Rough figures, taken from calculations and perturbed at random

With approximate HSE06, we obtain for the nearest-neighbour configuration of Mn substituting for Ga and the Zn_Ga substitutional defect in wurtzite GaN (P63mc) a binding energy, neutral complex from neutral partners of 1.61 eV.